Surrogate-model predictions

Pd2B(101) [Pnnm] on a BN(0001) [P6_3/mmc] substrate by ML-predicted r2SCAN+rVV10 (remark: this method failed a lab check: work of separation) => ideal work of separation 0.42 J/m2
Cu(111)/Pd-ended delafossite-type PdCoO2(0001) by ML-predicted r2SCAN+rVV10 (remark: this method has passed no lab check, and failed one on pairs that react) => ideal work of separation 4.21 J/m2
CaO(100) [Fm-3m] on a KPrTe2(0001) [R-3m] substrate by ML-predicted r2SCAN+rVV10 => ideal work of separation 0.26 J/m2
Fm-3m ErAs(100) on P4/nmm SnO(001) by ML-predicted r2SCAN+rVV10 (remark: this method failed a lab check: work of separation) => ideal work of separation 0.51 J/m2
GeO2(10-11) [P3_121] on a RbBr(110) [Fm-3m] substrate by ML-predicted r2SCAN+rVV10 => ideal work of separation 0.65 J/m2
WTe2(001) [Pmn2_1] on a Sb2TeSe2(0001) [R3m] substrate by ML-predicted r2SCAN+rVV10 (remark: this method failed a lab check: work of separation) => ideal work of separation 0.27 J/m2
As(0001) [R-3m] on a NbIr3(110) [Pm-3m] substrate by ML-predicted r2SCAN+rVV10 => ideal work of separation 2.87 J/m2
AlB2(0001) [P6/mmm] on a ZnTe(111)B [F-43m] substrate by ML-predicted r2SCAN+rVV10 (remark: this method failed a lab check: work of separation) => ideal work of separation 0.51 J/m2
TbMg(100) [Pm-3m] on a Mo(111) [Im-3m] substrate by ML-predicted r2SCAN+rVV10 => ideal work of separation 3.38 J/m2
Fm-3m HfN(100) on Pnma Ru2Si(001) by ML-predicted r2SCAN+rVV10 => ideal work of separation 3.4 J/m2
P4/mbm Nb3B2(111) on P6/mmm TiB2(0001) by ML-predicted r2SCAN+rVV10 => ideal work of separation 5.35 J/m2
P-3m1 BaMg2Sb2(10-11) on C2/m As2Te3(001) by ML-predicted r2SCAN+rVV10 => ideal work of separation 0.46 J/m2
Pt(111)/fluorite-type BaF2(111) by ML-predicted r2SCAN+rVV10 (remark: this method failed a lab check: a work of adhesion's change between two substrates) => ideal work of separation 0.63 J/m2
TmMg(100) [Pm-3m] on a SrS(100) [Fm-3m] substrate by ML-predicted r2SCAN+rVV10 (remark: this method failed a lab check: work of separation) => ideal work of separation 0.92 J/m2
Mo(110)/C40-type VSi2(0001) by ML-predicted r2SCAN+rVV10 (remark: this method has passed no lab check, and failed one on pairs that react) => ideal work of separation 5 J/m2
PaN(111) [Fm-3m] on a Cu3Au(111) [Pm-3m] substrate by ML-predicted r2SCAN+rVV10 => ideal work of separation 3.36 J/m2